crystal & space group & theory & heat of formation [eV/atom] \\
\hline
CuTiTe$_2$ & P2$_1$/m & ML-optB86b-vdW & -0.45 \\
Fr4CuSb2Cl12 & C2/m & ML-r2SCAN+rVV10 & -1.61 \\